Zr3Mn2Sn4Cl8F16 (space group #2) by ML-r2SCAN+rVV10 -> predicted band-gap energy 3.2 eV
K4ScCr2CoS8 (space group #14) by ML-vdW-DF-cx -> predicted band-gap energy 0.3 eV
TlBeGaCl4 (space group #11) by ML-r2SCAN+rVV10 -> predicted band-gap energy 3.8 eV
Cs4CdTe3 (space group #198) by ML-r2SCAN+rVV10 -> predicted band-gap energy 2.2 eV
NiCu5Au6 (space group #71) by ML-DFT-r2SCAN -> predicted band-gap energy 0.0 eV
ZnGaBiSe (space group #156) by ML-r2SCAN+D4 -> predicted band-gap energy 0.0 eV
Ba2AuSi2 (space group C2/m) by ML-DFT-r2SCAN -> predicted band-gap energy 0.0 eV
Ir3In2Sn2 (space group #12) by ML-DFT-r2SCAN -> predicted band-gap energy 0.0 eV
Mg3Ru2 (space group #127) by ML-DFT-r2SCAN -> predicted band-gap energy 0.0 eV
Mg(OH)2 (space group #19) by ML-DFT-r2SCAN -> predicted band-gap energy 5.3 eV
IrPdAu4 (space group #63) by ML-DFT-r2SCAN -> predicted band-gap energy 0.0 eV
Sr2Pt3O9 (space group #197) by ML-DFT-r2SCAN -> predicted band-gap energy 0.0 eV